Output of a DFT surrogate for known or invented materials (not first-principles results):

Calculations on Al₇Cu₂₄Pt [Imm2] with ML-DFT-r2SCAN yield a predicted band gap Eg of 0.00 eV. Calculations on P63/mmc Ti(10-11) on I-4 BAsO4(100) with ML-r2SCAN+rVV10 with HSE06 band edges (remark: this method failed a lab check) yield an n-type SBH of 1.66 eV. Calculations on In₃Mg₅Sr₂ [Ibam] with ML-DFT-r2SCAN yield a Drude plasma frequency of 3.72 eV. Calculations on Cu₃Mg₂Sc₂ [R-3m] with ML-DFT-r2SCAN yield a Drude plasma frequency of 3.69 eV. Calculations on Cr₃CoFe₃As₈ [R-3m] with ML-DFT-HSE06 yield a predicted band gap Eg of 0.00 eV. Calculations on the (001) face of CaAlF₅ (calcium pentafluoroaluminate) [C2/c] (from the bulk band edges) with ML-DFT-r2SCAN yield a VBM depth below vacuum of 9.33 eV. Calculations on the (111) face of BiYF₆ [Fm-3m] (from the bulk band edges) with ML-DFT-r2SCAN yield a VBM depth below vacuum of 8.21 eV. With ML-DFT-r2SCAN, we obtain for BeSr₂O₃ [Imm2] a total (electronic + ionic) dielectric constant of 14.2.